Estimates, from a fitted model

# ML-estimated band gap [eV]; ML-estimated thermal conductivity [W/(m K)]; ML-estimated bulk modulus [GPa]; ML-estimated volume per atom [Å^3]
SrP4PdO12, 2.64, 2.80, 45, 13.48
CdLi2SiSe4, 2.82, 1.66, 43, 23.6
Sm$_{6}$CuH$_{2}$S$_{11}$, 2.07, 1.05, 76, 20.1
Sr$_{2}$CuSb$_{2}$, 0.59, 1.63, 45, 29.7
Rb$_{4}$Li$_{9}$V$_{3}$O$_{14}$, 3.77, 1.64, 45, 13.61
PbCl$_{1.3}$Br$_{0.7}$, 4.05, 0.486, 31, 27.1
Ge$_{0.05}$Yb$_{0.95}$LaSe$_{3}$, 1.27, 0.90, 67, 26.3
LiFe$_{2}$PO$_{5}$, 3.49, 3.08, 100, 10.63
Li$_{1.8}$Ag$_{0.2}$PbO$_{3}$, 2.13, 1.99, 80, 11.34
Ag$_{0.95}$Be$_{0.05}$InO$_{2}$, 2.76, 4.54, 130, 14.35
Eu$_{4}$Sb$_{3}$S$_{8}$Br, 1.48, 0.89, 42, 25.6
Si$_{0.37}$Ge$_{0.63}$Ru, 0.21, 5.9, 190, 13.68
Na3AsSe4, 2.06, 0.94, 23, 25.3
AlTlP2Se8, 2.05, 0.83, 20, 27.8
Ga$_{1.33}$Cu$_{0.67}$Se$_{2.6}$, 1.49, 3.02, 48, 22.9
Sr$_{2}$Cu$_{0.95}$Co$_{0.05}$WO$_{6}$, 2.38, 2.60, 140, 12.32